formula; space group; theory; refractive index at long wavelengths
monoclinic BeCd3TiO8; Cm, No. 8; ML-r2SCAN+U shifted to the HSE06 gap; 1.95
rhombohedral Zn3SnBr8; R-3m, No. 166; ML-r2SCAN+rVV10 shifted to the HSE06 gap; 2.04
cubic Cs3FeF6; Fm-3m, No. 225; ML-r2SCAN+U+rVV10 shifted to the HSE06 gap; 1.513
AgNa2BO3; P-3; ML-r2SCAN shifted to the HSE06 gap; 1.72
rhombohedral Li3In2FeNiO7; R-3m, No. 166; ML-r2SCAN+U shifted to the HSE06 gap; 1.96
monoclinic LiSr2IO6; C2/m, No. 12; ML-r2SCAN shifted to the HSE06 gap+SOC; 1.84
monoclinic Sc2TeI4; C2/m, No. 12; ML-r2SCAN+rVV10 shifted to the HSE06 gap; 2.45
K3EuV2O8; P1; ML-r2SCAN shifted to the HSE06 gap; 1.77
Cs2Y2SiS6; C2/m; ML-r2SCAN+rVV10 shifted to the HSE06 gap; 2.13
triclinic BiNOF6; P-1, No. 2; ML-r2SCAN+rVV10 shifted to the HSE06 gap; 1.587
triclinic C20H14N6RuS4; P-1, No. 2; ML-r2SCAN+rVV10 shifted to the HSE06 gap; 2.08
trigonal ZnMnF6; P-31c, No. 163; ML-r2SCAN shifted to the HSE06 gap; 1.70
triclinic Se5H8Hf2O5; P-1, No. 2; ML-r2SCAN+rVV10 shifted to the HSE06 gap; 2.11
monoclinic potassium lanthanum tungstate; C2/c, No. 15; ML-r2SCAN shifted to the HSE06 gap; 2.03
trigonal CsGdSnCl6; P312, No. 149; ML-r2SCAN+U+rVV10 shifted to the HSE06 gap; 1.71
hexagonal LiBa4Ru3O12; P63mc, No. 186; ML-r2SCAN shifted to the HSE06 gap; 2.44